Approximate values: calculated results with some random noise added.

Based on approximate HSE, the binding energy (positive = bound) for neutral pair from neutral constituents for a substitutional C impurity at the O site neighboring a H interstitial in alpha-Al2O3 is estimated at 4.52 eV.
We consider substitutional Al neighboring a Co interstitial in c-Si, for which the approximate HSE binding energy (positive = bound) for neutral pair from neutral constituents is about 2.3 eV.
In approximate HSE, the binding energy (positive = bound) for neutral pair from neutral constituents associated with a substitutional Y impurity at the La site neighboring a substitutional Y impurity at the La site in hexagonal La2O3 (P-3m1, trigonal) is about 0.36 eV.
In approximate HSE, the binding energy (positive = bound) for neutral pair from neutral constituents associated with a substitutional Al impurity at the Ti site neighboring a substitutional Mg impurity at the Ti site in rutile TiO2 (P42/mnm, tetragonal) (remark: sensitive to the host's soft mode) is 0.42 eV.
The binding energy (positive = bound) for neutral pair from neutral constituents for O on F's site next to a vacancy of Ca in CaF2 (Fm-3m) (remark: the host may rearrange around O_F–v_Ca(-1); O_F–v_Ca can rearrange into a lower defect; the host may rearrange around v_Ca(0)), according to approximate HSE, is about 1.0 eV.
According to approximate HSE, the binding energy (positive = bound) for neutral pair from neutral constituents for a substitutional F impurity at the O site neighboring a substitutional Ti impurity at the Hf site in polar orthorhombic HfO2 (Pca21, orthorhombic) equals about 2.8 eV.
If you need the binding energy (positive = bound) for neutral pair from neutral constituents for a substitutional Ga impurity at the Cd site neighboring a substitutional P impurity at the Te site in zinc-blende CdTe (F-43m, cubic), approximate HSE gives about 1.62 eV.
Our approximate HSE estimate of the binding energy (positive = bound) for neutral pair from neutral constituents for a substitutional Mg impurity at the Ti site neighboring an O vacancy in tetragonal SrTiO3 (remark: sensitive to the host's soft mode; the perfect host can distort, which the reference lacks; the host may rearrange around Mg_Ti(0)) is about 5.40 eV.
If approximate HSE is used for Sr on La's site next to Y on La's site in hexagonal La2O3 (P-3m1), the resulting binding energy (positive = bound) for neutral pair from neutral constituents is 0.36 eV.
